Machine-learning estimates, not calculations

4H-SiC, defect pair of vanadium substituting for Si and vanadium substituting for Si / ML-HSE06 / binding energy for $\mathrm{vanadium_{Si}}^{-}$ + $\mathrm{vanadium_{Si}}^{0}$ → ($\mathrm{vanadium_{Si}}$–$\mathrm{vanadium_{Si}}$)$^{-}$ (isolated defects minus complex): 0.41 eV
HfZrO4 (Pc), Ti on Zr's site next to Y on Hf's site, an ordered alloy / ML-HSE06 (remark: shallow levels aren't counted) / transition level for +1/0 relative to the VBM: 0.61 eV
alpha-Al2O3 (R-3c), nearest-neighbour pair of La substituting for Al and Ga at a site normally held by O / ML-predicted HSE06 (remark: shallow levels aren't counted) / 0/-1 level relative to the VBM: 4.43 eV
diamond cubic Si (Fd-3m), nearest-neighbor pair of bismuth replacing a silicon atom and silver on the silicon site / estimated HSE06 / neutral-state association energy: 1.16 eV